{"compound": "AgAlCr4S8", "space_group": "F-43m", "system": "300 K", "method": "ML-DFT (r2SCAN)", "lattice thermal diffusivity (D_lat) [mm²/s]": 4.2}
{"compound": "CuSbOSe", "space_group": "Pbcm", "method": "ML-DFT (r2SCAN)", "volume [A^3/atom]": 18.4}
{"compound": "amorphous Ni90Mg10 oxynitride with 16% N", "method": "ML-r2SCAN+rVV10", "remark": "a learned potential made the glass", "mean bond distance [Å]": 2.128}
{"compound": "Li2VO4", "space_group": "Ima2", "method": "ML-r2SCAN+U", "largest magnetic moment from the spin density integrated over an atomic sphere [μB]": 0.75}
{"compound": "LaPb2Ag4", "space_group": "I4/mmm", "method": "ML-DFT (r2SCAN)", "interband ε2 averaged over 800–2500 nm": 35.9}
{"compound": "SrCaHf2O6", "space_group": "Cmm2", "system": "at 300 K", "method": "ML-DFT (r2SCAN)", "volumetric heat capacity at constant volume [MJ/(m³ K)]": 2.52}
{"compound": "BaV2O6", "space_group": "P-31m", "method": "ML-r2SCAN shifted to the HSE06 gap", "RI at 589 nm": 2.55}
{"compound": "Ba2Ni2Si", "space_group": "R-3m", "method": "ML-r2SCAN+rVV10", "450 nm reflectance [%]": 43.2}
{"compound": "Ca5TiGa2", "space_group": "I4/mcm", "method": "ML-DFT (r2SCAN)", "interband ε2 averaged over 800–2500 nm": 31.7}
{"compound": "FeCo6Al", "space_group": "P-6m2", "method": "ML-DFT (r2SCAN)", "ε″ (interband, 1.25 eV)": 36.9}
{"compound": "MnCaAuZn", "space_group": "F-43m", "method": "ML-DFT (r2SCAN)", "Young's modulus [GPa]": 60}
{"compound": "ScHf(CN2)2N", "space_group": "C2/m", "method": "ML-r2SCAN+rVV10 shifted to the HSE06 gap", "RI at 589 nm": 2.44}